Machine-learning estimates, not calculations

{"compound": "monoclinic IGZO", "space_group": "P2/m, monoclinic", "system": "Na–W complex (Na_Ga–W_Ga), compositionally ordered alloy", "method": "estimated HSE06", "remark": "shallow levels aren't counted", "E(1+/0) - E_VBM [eV]": 2.73}
{"compound": "MgO", "space_group": "Fm-3m", "system": "Sn on Mg's site next to interstitial C", "method": "ML-HSE06", "binding energy Eb (positive means attraction) for Sn_Mg (q = +1) + C_i (q = 0) → (Sn_Mg-C_i) (q = +1) [eV]": 1.66}
{"compound": "zircon (ZrSiO4)", "system": "In–N complex (In_Zr–N_i)", "method": "ML-estimated HSE06", "remark": "shallow levels aren't counted", "E_CBM - E(2−/3−) [eV]": 1.11}
{"compound": "ZnTe", "space_group": "F-43m", "system": "La migration by the interstitial mechanism, zinc-blende, charge +3", "method": "ML-HSE06", "migration barrier [eV]": 1.3}
{"compound": "α-Al2O3", "space_group": "R-3c", "system": "Ge on Al's site next to Nb on Al's site", "method": "ML-estimated HSE06", "binding energy Eb (positive means attraction) for neutral pair from neutral constituents [eV]": 0.98}
{"compound": "LiTaO3", "space_group": "R3c", "system": "Au migration by the interstitial mechanism, rhombohedral, charge +1", "method": "surrogate HSE06", "migration barrier [eV]": 1.61}
{"compound": "2H-WS2", "space_group": "P63/mmc", "system": "Nb on W's site next to interstitial Na", "method": "ML-HSE06", "binding energy Eb (positive means attraction) for Nb_W (q = -1) + Na_i (q = +1) → (Nb_W-Na_i) (q = 0) [eV]": 0.46}
{"compound": "cubic calcium fluoride", "space_group": "Fm-3m, cubic", "system": "Mg–C complex (Mg_Ca–C_i)", "method": "surrogate HSE06", "remark": "shallow levels aren't counted", "E(4+/2+) - E_VBM [eV]": 2.7}
{"compound": "zinc blende indium phosphide", "system": "diffusion of interstitial Te, q = +1", "method": "ML-predicted r2SCAN", "migration barrier [eV]": 1.01}
{"compound": "alpha-quartz SiO2", "space_group": "P3221", "system": "Al on Si's site next to Nb on Si's site", "method": "surrogate HSE06", "remark": "shallow levels aren't counted", "E(0/1−) - E_VBM [eV]": 5.65}
{"compound": "rutile tin dioxide", "system": "Cu–Nb complex (Cu_Sn–Nb_Sn)", "method": "surrogate HSE06", "remark": "shallow levels aren't counted", "E(1+/0) - E_VBM [eV]": 0.46}
{"compound": "diamond cubic silicon", "system": "Cr–O complex (Cr_i–O_i)", "method": "estimated HSE06", "binding energy Eb (positive means attraction) for Cr_i (q = +1) + O_i (q = 0) → (Cr_i-O_i) (q = +1) [eV]": 0.53}
{"compound": "cubic yttrium oxide", "space_group": "Ia-3, cubic", "system": "In–N complex (In_Y–N_O)", "method": "ML-estimated HSE06", "remark": "shallow levels aren't counted", "E(0/1−) - E_VBM [eV]": 2.47}
{"compound": "baddeleyite-type hafnium oxide", "system": "F–K complex (F_O–K_Hf)", "method": "ML-predicted HSE06", "binding energy Eb (positive means attraction) for neutral pair from neutral constituents [eV]": 5.5}
{"compound": "2H-molybdenum disulfide", "space_group": "P63/mmc, hexagonal", "system": "F–Mn complex (F_S–Mn_Mo)", "method": "ML-estimated HSE06", "remark": "shallow levels aren't counted", "E(1+/0) - E_VBM [eV]": 0.18}
{"compound": "A-type lanthanum oxide", "system": "F–Li complex (F_i–Li_i)", "method": "estimated HSE06", "remark": "shallow levels aren't counted", "E(0/2−) - E_VBM [eV]": 5.19}
{"compound": "monoclinic ZrO2", "space_group": "P21/c", "system": "Ba on Zr's site next to interstitial Cl", "method": "estimated HSE06", "binding energy Eb (positive means attraction) for Ba_Zr (q = -2) + Cl_i (q = +1) → (Ba_Zr-Cl_i) (q = -1) [eV]": 1.14}
{"compound": "4H-SiC", "space_group": "P63mc", "system": "P on C's site next to Sr on C's site", "method": "ML-HSE06", "remark": "shallow levels aren't counted", "E(1+/0) - E_VBM [eV]": 1.66}
{"compound": "garnet YAG", "system": "diffusion of interstitial N, q = +1", "method": "ML-estimated HSE06", "migration barrier [eV]": 1.47}
{"compound": "β-Ga2O3", "space_group": "C2/m", "system": "Re on Ga's site next to Ti on Ga's site", "method": "ML-HSE06", "remark": "shallow levels aren't counted", "E(4+/3+) - E_VBM [eV]": 1.15}
{"compound": "zinc-blende GaP", "space_group": "F-43m", "system": "F on P's site next to a vacancy of Ga", "method": "ML-predicted HSE06", "binding energy Eb (positive means attraction) for F_P (q = +2) + v_Ga (q = -1) → (F_P-v_Ga) (q = +1) [eV]": 2.45}
{"compound": "zinc-blende SiGe", "space_group": "F-43m", "system": "Na on Ge's site next to Sr on Ge's site, an ordered alloy", "method": "ML-estimated HSE06", "binding energy Eb (positive means attraction) for Na_Ge (q = 0) + Sr_Ge (q = 0) → (Na_Ge-Sr_Ge) (q = 0) [eV]": 1.35}
{"compound": "cubic diamond (carbon)", "system": "K–Mg complex (K_C–Mg_C)", "method": "ML-predicted HSE06", "binding energy Eb (positive means attraction) for EF at midgap [eV]": 7.82}
{"compound": "h-boron nitride", "space_group": "P63/mmc, hexagonal", "system": "Be–Sb complex (Be_B–Sb_B)", "method": "ML-predicted HSE06", "binding energy Eb (positive means attraction) for Be_B (q = -1) + Sb_B (q = 0) → (Be_B-Sb_B) (q = -1) [eV]": 0.38}
{"compound": "rhombohedral perovskite lanthanum aluminate", "system": "Ca–Mn complex (Ca_Al–Mn_La)", "method": "ML-estimated HSE06", "binding energy Eb (positive means attraction) for Ca_Al (q = -1) + Mn_La (q = -2) → (Ca_Al-Mn_La) (q = -3) [eV]": 0.07}
{"compound": "orthorhombic disilicon dinitride oxide", "space_group": "Cmc21, orthorhombic", "system": "C–H complex (C_Si–H_i)", "method": "estimated HSE06", "binding energy Eb (positive means attraction) for EF at the VBM [eV]": 0.54}
{"compound": "bixbyite indium oxide", "system": "Re–Sr complex (Re_In–Sr_In)", "method": "surrogate HSE06", "binding energy Eb (positive means attraction) for Fermi level at the host's own trapped hole's level [eV]": 0.79}
{"compound": "wurtzite gallium nitride", "system": "As–Mo complex (As_Ga–Mo_Ga)", "method": "ML-HSE06", "remark": "shallow levels aren't counted", "E(2+/1+) - E_VBM [eV]": 2.22}
{"compound": "HfZrO4", "space_group": "Pc", "system": "Sr on Hf's site next to W on Hf's site, an ordered alloy", "method": "ML-HSE06", "binding energy Eb (positive means attraction) for neutral pair from neutral constituents [eV]": 5.05}
{"compound": "zinc blende aluminum arsenide", "system": "diffusion of interstitial Zr, q = +1", "method": "ML-HSE06", "migration barrier [eV]": 2.13}
{"compound": "zinc blende cadmium telluride", "system": "diffusion of the N_Te-v_Te complex, q = -1", "method": "surrogate r2SCAN", "migration barrier [eV]": 1.83}
{"compound": "zincite (zinc oxide)", "system": "C–Nb complex (C_O–Nb_Zn)", "method": "estimated HSE06", "remark": "shallow levels aren't counted", "E(2+/1+) - E_VBM [eV]": 1.94}